Machine-learning estimates, not calculations

* Ti3AlC (111) deposited on Pd3P2S8 (0001): ML-estimated r2SCAN+rVV10 (remark: this method failed a lab check: work of separation) separation work 1.7 J m-2
* Nb5N6 (0001) deposited on Mo (110): ML-estimated r2SCAN+rVV10 separation work 2.4 J m-2